Machine-learning estimates, not calculations

surrogate r²SCAN+rVV10 run on Ta₂Ni (110)/PdAs₂ (100) interface finished: ideal work of separation (W_sep) = 3.9 J m-2
surrogate r²SCAN+rVV10 run on Sn (110)/Ba₂MgWO₆ (100) interface (remark: this method failed a lab check: work of separation) finished: ideal work of separation (W_sep) = 0.8 J m-2
surrogate r²SCAN+rVV10 run on ZrC (100)/SmRh (110) interface finished: ideal work of separation (W_sep) = 2.5 J m-2
surrogate r²SCAN+rVV10 run on Hf(0001) on Ca-ended CaTiO3(010) (orthorhombic perovskite structure) (remark: this method failed a lab check: a work of adhesion's change between two substrates) finished: separation work = 1.6 J m-2
surrogate r²SCAN+rVV10 run on MnTe (10-10)/SrAgP (10-10) interface finished: ideal work of separation (W_sep) = 0.7 J m-2
surrogate r²SCAN+rVV10 run on Ba (110) on ZrN (001) (remark: this method has passed no lab check, and failed one on pairs that react) finished: separation work = 1 J m-2
surrogate r²SCAN+rVV10 run on RbCaF₃ (110)/CdTe (110) interface finished: ideal work of separation (W_sep) = 0.6 J m-2
surrogate r²SCAN+rVV10 run on R-3c AlF3(10-11) on F-43m AlSb(111)B finished: ideal work of separation (W_sep) = 0.4 J m-2
surrogate r²SCAN+rVV10 run on Cu₁₅Si₄ (100)/LaZn₅ (11-21) interface finished: ideal work of separation (W_sep) = 2.7 J m-2
surrogate r²SCAN+rVV10 run on AuSn₄ (110)/Ni₃Se₂ (10-11) interface finished: ideal work of separation (W_sep) = 0.9 J m-2
surrogate r²SCAN+rVV10 run on LaCd (110)/ScNiBi (110) interface (remark: this method failed a lab check: work of separation) finished: ideal work of separation (W_sep) = 1.9 J m-2
surrogate r²SCAN+rVV10 run on I4/mcm Co2B(110) on P63/mmc Ta3AlC2(0001) finished: ideal work of separation (W_sep) = 5.4 J m-2
surrogate r²SCAN+rVV10 run on Re (0001)/MgTi₂O₅ (001) interface (remark: this method failed a lab check: work of separation) finished: ideal work of separation (W_sep) = 1.9 J m-2
surrogate r²SCAN+rVV10 run on InP (100)/Nb₂Se₉ (010) interface finished: ideal work of separation (W_sep) = 1.2 J m-2
surrogate r²SCAN+rVV10 run on SrMg (100)/BaMgF₄ (010) interface (remark: this method failed a lab check: work of separation) finished: ideal work of separation (W_sep) = 0.6 J m-2
surrogate r²SCAN+rVV10 run on InF₃ (01-12)/MgNb₂O₆ (100) interface finished: ideal work of separation (W_sep) = 1 J m-2
surrogate r²SCAN+rVV10 run on Cu₃Au (100)/ZrTe (10-10) interface finished: ideal work of separation (W_sep) = 1.4 J m-2
surrogate r²SCAN+rVV10 run on I4/m Nb5Se4(110) on F-43m VFeSb(110) (remark: this method failed a lab check: work of separation) finished: ideal work of separation (W_sep) = 1.7 J m-2
surrogate r²SCAN+rVV10 run on Pmc21 AlInN2(100) [wurtzite (11-20)] on P63mc InN(10-10) finished: ideal work of separation (W_sep) = 2.1 J m-2
surrogate r²SCAN+rVV10 run on NbRh₃ (100)/Ba₄Sb₂O (001) interface (remark: this method failed a lab check: work of separation) finished: ideal work of separation (W_sep) = 1.9 J m-2
surrogate r²SCAN+rVV10 run on LaZn₅ (10-10)/Cu₂ZnSnS₄ (100) interface (remark: this method failed a lab check: work of separation) finished: ideal work of separation (W_sep) = 2 J m-2
surrogate r²SCAN+rVV10 run on GaGeTe (0001)/Mg₃Sb₂ (0001) interface finished: ideal work of separation (W_sep) = 0.3 J m-2
surrogate r²SCAN+rVV10 run on MnAl (201)/Ta₂B (211) interface finished: ideal work of separation (W_sep) = 3.9 J m-2
surrogate r²SCAN+rVV10 run on MgCu₂ (100)/Nb₅Se₄ (110) interface finished: ideal work of separation (W_sep) = 1.4 J m-2
surrogate r²SCAN+rVV10 run on Sr₄P₂O (101)/CoF₂ (100) interface finished: ideal work of separation (W_sep) = 1.3 J m-2
surrogate r²SCAN+rVV10 run on Ir₄Si₅ (10-1)/bcc W (100) interface finished: ideal work of separation (W_sep) = 4.6 J m-2
surrogate r²SCAN+rVV10 run on Imma Zn2SnO4(001) [spinel (100)] on I4/mmm Bi2O2Se(101) finished: ideal work of separation (W_sep) = 1.2 J m-2
surrogate r²SCAN+rVV10 run on LaGa₂ (10-12)/NbSe₂ (0001) interface finished: ideal work of separation (W_sep) = 1.6 J m-2
surrogate r²SCAN+rVV10 run on CoAl (110)/TaTe₂ (20-1) interface finished: ideal work of separation (W_sep) = 1.1 J m-2
surrogate r²SCAN+rVV10 run on CuPd (110) on Sb₂O₃ (100) (remark: this method failed a lab check: a work of adhesion's change between two substrates) finished: separation work = 0.7 J m-2
surrogate r²SCAN+rVV10 run on NdCd (110)/trigonal SiO₂ (10-10) interface (remark: this method failed a lab check: work of separation) finished: ideal work of separation (W_sep) = 2.8 J m-2
surrogate r²SCAN+rVV10 run on TaMoN (001)/Hf (10-11) interface finished: ideal work of separation (W_sep) = 3.3 J m-2